Machine-learning estimates, not calculations

Calculations on rhombohedral Ga₂O₃ (01-12) grown on SrCu₂O₂ (100) with estimated r²SCAN+rVV10 yield a work of interfacial separation of 1.81 J/m². With estimated r²SCAN+rVV10, we obtain for PdGa (110) grown on K₂Te (111) (remark: this method failed a lab check: work of separation) a work of interfacial separation of 0.58 J/m². Calculations on PbI₂ (0001) grown on cubic C (111) with estimated r²SCAN+rVV10 yield a work of interfacial separation of 0.54 J/m². With estimated r²SCAN+rVV10, we obtain for Fd-3m YNi2(111) on R-3m PdCoO2(0001) a work of interfacial separation of 5.02 J/m². With estimated r²SCAN+rVV10, we obtain for Sr₃SiO (100) grown on Sr₂SnS₄ (010) a work of interfacial separation of 1.36 J/m². Calculations on Cu₂SnTe₃ (010) grown on AlSb (110) with estimated r²SCAN+rVV10 (remark: this method failed a lab check: work of separation) yield a work of interfacial separation of 1.11 J/m². With estimated r²SCAN+rVV10, we obtain for Sc₄C₃ (100) grown on Ba₂OTe (001) a work of interfacial separation of 0.84 J/m². With estimated r²SCAN+rVV10, we obtain for Pnnm CrB4(101) on P63/mmc PtSn(10-10) a work of interfacial separation of 1.87 J/m². With estimated r²SCAN+rVV10, we obtain for R-3m B6P(0001) on P-3m1 Sm2O2S(0001) a work of interfacial separation of 2.41 J/m². Calculations on Pbcn V2C(110) on P63/mmc PdTe(10-10) with estimated r²SCAN+rVV10 yield a work of interfacial separation of 3.48 J/m². With estimated r²SCAN+rVV10, we obtain for F-43m InSb(100) on I-42d AgGaTe2(101) a work of interfacial separation of 0.61 J/m². Calculations on P4/nmm CuMnAs(100) on Fm-3m CoSi2(111) with estimated r²SCAN+rVV10 yield a work of interfacial separation of 2.95 J/m². Calculations on tetragonal YSi₂ (101) grown on SrCaSi (101) with estimated r²SCAN+rVV10 (remark: this method failed a lab check: work of separation) yield a work of interfacial separation of 1.44 J/m². Calculations on Nb₃Au (100) grown on Sb₂S₃ (100) with estimated r²SCAN+rVV10 (remark: this method failed a lab check: work of separation) yield a work of interfacial separation of 2.8 J/m². With estimated r²SCAN+rVV10, we obtain for Cu₂GeTe₃ (010) grown on YSi (111) a work of interfacial separation of 1.31 J/m². With estimated r²SCAN+rVV10, we obtain for a Pb (111)/Sr-terminated SrZrO₃ (101) stack (remark: this method failed a lab check: a work of adhesion's change between two substrates) a work of separation (WoS) of 0.58 J/m².